Surrogate-model predictions

Formula & Functional & Remark & Work of separation [J/m²] \\
\hline
NbC(001)/Ir(111) interface & ML-predicted r2SCAN+rVV10 & this method has passed no lab check, and failed one on pairs that react & 3.48 \\
trigonal MgBr$_{2}$(0001)/cubic ErAuSn(110) stack & ML-predicted r2SCAN+rVV10 & - & 0.5 \\
fcc Pd(100)/fcc Au(110) stack & ML-predicted r2SCAN+rVV10 & - & 2.81 \\
cubic YB$_{12}$(100)/cubic ZnS(110) stack & ML-predicted r2SCAN+rVV10 & this method failed a lab check: work of separation & 1.01 \\
η′-Cu$_{6}$Sn$_{5}$(100)/ferroelectric orthorhombic HfO$_{2}$(110) stack & ML-predicted r2SCAN+rVV10 & this method failed a lab check: work of separation & 0.95 \\
monoclinic TaTe$_{2}$(20$\bar{1}$)/rhombohedral Bi$_{2}$Se$_{3}$(0001) stack & ML-predicted r2SCAN+rVV10 & this method failed a lab check: work of separation & 0.27 \\
trigonal Ta$_{2}$C(01$\bar{1}$1)/hexagonal ZnO(10$\bar{1}$0) stack & ML-predicted r2SCAN+rVV10 & this method failed a lab check: work of separation & 2.52 \\
Hf(0001) on SrVO3(110) (cubic perovskite structure) & ML-predicted r2SCAN+rVV10 & this method has passed no lab check, and failed one on pairs that react & 3.21 \\